formula & symmetry & method & C$_{33}$ [GPa] \\
\hline
Y3CuGa3 & C2/m & ML-r²SCAN & 141 \\
Ta$_{3}$Ca$_{2}$Na$_{2}$O$_{10}$ & I4/mmm & ML-r²SCAN & 207 \\
CaAs$_{2}$O$_{4}$ & C2/m & ML-r²SCAN+rVV10 & 59 \\
Nb$_{9}$Li$_{2}$Na$_{3}$Sb$_{6}$O$_{40}$ & P-3 & ML-r²SCAN & 157 \\
NiCu$_{2}$PdLa$_{6}$ & R3 & ML-r²SCAN & 52 \\
Ga$_{5}$CoZr$_{3}$ & P-62m & ML-r²SCAN & 220 \\
Zn$_{2}$Cu$_{3}$RhZr$_{2}$ & P-4m2 & ML-r²SCAN & 172 \\
In$_{2}$Ag$_{6}$Mg$_{3}$ & C2/m & ML-r²SCAN & 120 \\
AlCo$_{4}$Sr & Cmmm & ML-r²SCAN & 164 \\
Co$_{2}$Si$_{5}$ & P-3m1 & ML-r²SCAN & 331 \\
C$_{7}$H$_{5}$KO$_{5}$P & P-1 & ML-r²SCAN+rVV10 & 43 \\
VSCNF & Pnma & ML-r²SCAN+rVV10 & 60 \\
PtRhZr$_{4}$ & I422 & ML-r²SCAN & 194 \\
Rh$_{5}$TaZr$_{6}$ & Immm & ML-r²SCAN & 233 \\
V2RhSi2 & P3m1 & ML-r²SCAN & 311 \\
ZrMgSc$_{2}$N & P4/mmm & ML-r²SCAN & 218 \\